ML estimates for materials that may not exist.

When the (121) surface plane of AlTl12Ga2Br9Cl12 (space group No. 14) (from the bulk band edges) is calculated with ML-r²SCAN+rVV10, the ionization potential (IP) is 6.51 eV. We ran ML-r2SCAN meta-GGA on HfRh5As (space group P4/mmm) and found that its resistivity ρ at 300 K is 17.1 micro-ohm cm. When a-Si0.54Y0.27Zr0.19O1.865 is calculated with ML-r²SCAN+rVV10 (remark: a learned potential made the glass), the formation energy is -3.34 eV per atom. When the V_O× defect in scheelite-type GeZrO4 (O-rich) is calculated with ML-r2SCAN meta-GGA, the E_form is 4.41 eV. We ran ML-r²SCAN+rVV10 with HSE06 band edges on monoclinic LaVO4(011) on an orthorhombic OsSb2(010) substrate and found that its ΔE_v (LaVO4 relative to OsSb2) is -3.24 eV. When K2YAt5 (space group No. 62) is calculated with ML-r²SCAN+rVV10 (remark: without LO-TO splitting), the maximum zone-center phonon frequency (no LO-TO splitting) is 157 cm⁻¹. We ran ML-r²SCAN+rVV10 with HSE06 band edges on tetragonal TbVO4(110) on a hexagonal Al5C3N(0001) substrate (remark: 4f levels left out) and found that its ΔE_v (TbVO4 relative to Al5C3N) is -3.59 eV. We ran ML-r2SCAN meta-GGA on Pb/Ti site exchange in PbTiS3 (space group No. 55) (charge: 0) and found that its E_f (close antisite pair) is 1.90 eV. When In(101) on Sr2TiO4(001) (K2NiF4 structure) is calculated with ML-r²SCAN+rVV10 (remark: this method failed a lab check), the ideal work of separation (W_sep) is 0.76 J/m². When CaZn3Sc2S6 (space group No. 166) is calculated with ML-r²SCAN+rVV10, the formation enthalpy is -1.56 eV per atom. When the InGaAs2(001)–YB12 interface is calculated with ML-r²SCAN with HSE06 band edges (remark: this method failed a lab check), the electron barrier height is -0.17 eV. When AlV14Cr7Ga7Ni (space group No. 2) is calculated with ML-r2SCAN meta-GGA, the predicted band-gap energy is 0.00 eV. We ran ML-r²SCAN with HSE06 band edges on the N_In defect in ordered In0.25Ga0.75N (space group No. 8) (remark: further charges may be stable) and found that its E(0/1+) - E_VBM is 1.56 eV. When Zn4Sb2Te3 (space group No. 17) is calculated with ML-HSE06 hybrid DFT, the predicted band-gap energy is 1.65 eV. When the Ca0.5Pb0.5Zr0.5Ge0.5O3–SrTiO3 heterointerface, strained to LaAlO3 (001) is calculated with an ML model of a dielectric-dependent hybrid+SOC (remark: this method failed a lab check), the ΔE_c (SrTiO3 relative to Ca0.5Pb0.5Zr0.5Ge0.5O3) is -1.81 eV. When an orthorhombic Cr3C2(001) contact to tetragonal BiOI(001) is calculated with ML-r²SCAN+rVV10 with HSE06 band edges (remark: this method failed a lab check), the electron barrier height is -0.57 eV. When the interface between amorphous Tb0.7Sr0.3O1.35 and 4H-SiC is calculated with ML-r²SCAN with hybrid band edges (remark: a learned potential made the glass; this method failed a lab check; 4f levels left out), the conduction band offset (barrier for electrons) is -0.38 eV. When the V_Te defect in Ge2TeS6 (space group No. 1) (in the growth that favours it most) is calculated with ML-r²SCAN+rVV10 with HSE06 band edges (remark: further charges may be stable), the E_form (E_F at midgap) is 1.15 eV. When BaAu3GaS4 (space group I41/acd) is calculated with ML-r2SCAN meta-GGA, the G-modulus is 12.1 GPa. We ran ML-DFT (PBEsol) on ZnTe5 (space group No. 63) and found that its resistivity ρ at 300 K is 51 micro-ohm cm. When La on Pb's site in PbSeS (space group Ima2) (in the growth that favours it most) is calculated with ML-r²SCAN with HSE06 band edges (remark: further charges may be stable), the E_form (E_F at midgap) is 0.47 eV. When single-layer BiOI on a TaSe2 electrode is calculated with ML-r²SCAN+rVV10 with HSE06 band edges (remark: this method failed a lab check), the electron barrier height is 0.76 eV. When Na2ZnSnTe4 (space group Cc) is calculated with ML-r²SCAN+rVV10, the isotopically pure average lattice thermal conductivity at 300 K (r2SCAN, BTE) is 0.51 W/m·K. When the 3C-SiC(110)–PtSn interface is calculated with ML-r2SCAN meta-GGA, the interfacial energy per unit area (γ_int) is 1.89 J/m².